Estimated by a model fitted to DFT

ML-r²SCAN+rVV10 run on Pnma SrRuO3(010) on I4/m Zr5Te4(110) finished: work of separation = 2.28 J/m^2
ML-r²SCAN+rVV10 run on P63/mmc Ti3SiC2(10-12) on P63/mmc Zr(10-11) finished: work of separation = 3.96 J/m^2